## CaBe2Sn6O15 (space group Pca21), O vacancy defect
ML-r2SCAN with HSE06 band edges results
remark: further charges may be stable
ε(-/0) − Ev: 3.7 eV

## Im-3m Fe(110) on Pm-3m RbCaF3(110)
ML-r2SCAN+rVV10 results
remark: this method failed a lab check
work of separation (WoS): 0.8 J/m^2

## In0.1875Al0.125Ga0.6875As0.75P0.25–Sn0.125Si0.875 heterointerface, coherently strained to (110)-oriented Ge
ML-HSE06 with spin–orbit coupling results
remark: this method failed a lab check
valence band offset (In0.1875Al0.125Ga0.6875As0.75P0.25 relative to Si0.875Sn0.125): -0.2 eV

## Cs4NiAs2S8 (space group P-1)
ML-r2SCAN+rVV10 results
hole eff. mass: 13 m0